Values estimated by a neural network for possibly hypothetical materials.

## triclinic Sr6ThNiAg23 (#1)
ML-r2SCAN meta-GGA results
interband imaginary permittivity ε″ at 1.25 eV: 27.0

## La3NiPd3Sn2 (C2/m)
ML-r2SCAN meta-GGA results
B/G ratio: 3.21